According to ML-r2SCAN+U+rVV10, the SrLa₂CoO₆(311) surface (Cmcm) has a surface energy of 1.22 J/m².
At the ML-r2SCAN level, a-Al₂O₃ covered by InMg (remark: a learned potential made the glass; this method failed a lab check) shows an effective work function (EWF) of 3.47 eV.